Estimated by a model fitted to DFT

Compound, Functional, Interfacial work of separation [J/m^2]
CoPt (101) [P4/mmm]/Ti2O3 (0001) [R-3c] junction, surrogate r²SCAN+rVV10, 2.68